{"formula": "CsBaAs3", "sg": "C2/m", "xc": "ML-r²SCAN+rVV10", "phonon contribution to the Helmholtz free energy (T = 600 K) [meV atom⁻¹]": -238}
{"formula": "ordered Ca0.5Ba0.5O", "sg": "Pna2_1", "xc": "ML-r²SCAN", "phonon contribution to the Helmholtz free energy (T = 600 K) [meV atom⁻¹]": -115}
{"formula": "Rh4SiS8", "sg": "F-43m", "xc": "ML-r²SCAN", "phonon contribution to the Helmholtz free energy (T = 600 K) [meV atom⁻¹]": -84}
{"formula": "KBa4Sb3O12", "sg": "Im-3m", "xc": "ML-r²SCAN", "phonon contribution to the Helmholtz free energy (T = 600 K) [meV atom⁻¹]": -89}
{"formula": "LiCu(SO4)F", "sg": "P-1", "xc": "ML-r²SCAN+U", "phonon contribution to the Helmholtz free energy (T = 600 K) [meV atom⁻¹]": -25}
{"formula": "zinc pyrovanadate", "sg": "P2_1/c", "xc": "ML-r²SCAN", "phonon contribution to the Helmholtz free energy (T = 600 K) [meV atom⁻¹]": -46}
{"formula": "Y6In3Co3Ru3O25", "sg": "P-1", "xc": "ML-r²SCAN+U", "phonon contribution to the Helmholtz free energy (T = 600 K) [meV atom⁻¹]": -50}
{"formula": "CdAsP", "sg": "C2", "xc": "ML-r²SCAN+rVV10", "phonon contribution to the Helmholtz free energy (T = 600 K) [meV atom⁻¹]": -161}
{"formula": "Ca2Gd(CO3)2F3", "sg": "Pbcn", "xc": "ML-r²SCAN", "phonon contribution to the Helmholtz free energy (T = 600 K) [meV atom⁻¹]": -25}
{"formula": "Cu6GeF12", "sg": "Pbam", "xc": "ML-r²SCAN", "phonon contribution to the Helmholtz free energy (T = 600 K) [meV atom⁻¹]": -121}
{"formula": "MnMoSe4", "sg": "P-6m2", "xc": "ML-r²SCAN+rVV10", "phonon contribution to the Helmholtz free energy (T = 600 K) [meV atom⁻¹]": -137}
{"formula": "iron dibromide", "sg": "C2/m", "xc": "ML-r²SCAN+U+rVV10", "phonon contribution to the Helmholtz free energy (T = 600 K) [meV atom⁻¹]": -203}
{"formula": "Mg3Cd9Te8Se4", "sg": "I-42m", "xc": "ML-r²SCAN+rVV10", "phonon contribution to the Helmholtz free energy (T = 600 K) [meV atom⁻¹]": -222}
{"formula": "Hf5Ge3B", "sg": "P6_3/mcm", "xc": "ML-r²SCAN", "phonon contribution to the Helmholtz free energy (T = 600 K) [meV atom⁻¹]": -149}
{"formula": "BiSnSbO6", "sg": "P312", "xc": "ML-r²SCAN", "phonon contribution to the Helmholtz free energy (T = 600 K) [meV atom⁻¹]": -56}
{"formula": "BaBeIn2Br2F8", "sg": "P1", "xc": "ML-r²SCAN", "phonon contribution to the Helmholtz free energy (T = 600 K) [meV atom⁻¹]": -116}
{"formula": "beta-hafnium nitride iodide", "xc": "ML-r²SCAN+rVV10", "phonon contribution to the Helmholtz free energy (T = 600 K) [meV atom⁻¹]": -114}
{"formula": "CsAuTe", "sg": "Pmma", "xc": "ML-r²SCAN+rVV10", "phonon contribution to the Helmholtz free energy (T = 600 K) [meV atom⁻¹]": -298}
{"formula": "Sr8Cu2Ru2Se13", "sg": "C2/m", "xc": "ML-r²SCAN+U", "phonon contribution to the Helmholtz free energy (T = 600 K) [meV atom⁻¹]": -199}
{"formula": "Hf10Zr5Ge9B3", "sg": "I4/mcm", "xc": "ML-r²SCAN", "phonon contribution to the Helmholtz free energy (T = 600 K) [meV atom⁻¹]": -139}
{"formula": "Sr24TaNb15O64", "sg": "R3m", "xc": "ML-r²SCAN", "phonon contribution to the Helmholtz free energy (T = 600 K) [meV atom⁻¹]": -75}
{"formula": "Tm2CuAl4O10", "sg": "P2_1/c", "xc": "ML-r²SCAN", "phonon contribution to the Helmholtz free energy (T = 600 K) [meV atom⁻¹]": -14}
{"formula": "AgCaZnF6", "sg": "C2/c", "xc": "ML-r²SCAN", "phonon contribution to the Helmholtz free energy (T = 600 K) [meV atom⁻¹]": -108}
{"formula": "IrAsTe", "sg": "Pbca", "xc": "ML-r²SCAN", "phonon contribution to the Helmholtz free energy (T = 600 K) [meV atom⁻¹]": -144}
{"formula": "Na2Bi3Te2AsSe15", "sg": "P2_1/m", "xc": "ML-r²SCAN+rVV10", "phonon contribution to the Helmholtz free energy (T = 600 K) [meV atom⁻¹]": -220}
{"formula": "BaBiO2F", "sg": "P2_1/m", "xc": "ML-r²SCAN", "phonon contribution to the Helmholtz free energy (T = 600 K) [meV atom⁻¹]": -136}
{"formula": "ErIrPb", "sg": "F-43m", "xc": "ML-r²SCAN", "phonon contribution to the Helmholtz free energy (T = 600 K) [meV atom⁻¹]": -231}
{"formula": "Sr3Sn2Se5", "sg": "P1", "xc": "ML-r²SCAN", "phonon contribution to the Helmholtz free energy (T = 600 K) [meV atom⁻¹]": -222}
{"formula": "Ca3HgAu4F20", "sg": "P31m", "xc": "ML-r²SCAN", "phonon contribution to the Helmholtz free energy (T = 600 K) [meV atom⁻¹]": -114}
{"formula": "Ba2LaSbO6", "sg": "R-3", "xc": "ML-r²SCAN", "phonon contribution to the Helmholtz free energy (T = 600 K) [meV atom⁻¹]": -103}
{"formula": "Ba3SbP3O", "sg": "Pnma", "xc": "ML-r²SCAN+rVV10", "phonon contribution to the Helmholtz free energy (T = 600 K) [meV atom⁻¹]": -168}
{"formula": "Mn3Zn", "sg": "Pm-3m", "xc": "ML-r²SCAN", "phonon contribution to the Helmholtz free energy (T = 600 K) [meV atom⁻¹]": -146}